# ML estimates for real and hypothetical materials (not calculations)

Compound, Space group, Functional, Hole effective mass [m_e]
Li8O(SO4)3, Fm-3c, ML-r2SCAN, 11.2